Estimates from a network trained on simulations for known or invented materials (not calculations)

ML-r²SCAN predicts that the (0001) LaRhCuBi2 surface (space group No. 166) has a CO adsorption energy (r2SCAN) of -1.3 eV.

ML-r2SCAN and r2SCAN+rVV10 predicts that LiTaO(CO3)2 (space group No. 63) has an ε_s of 11.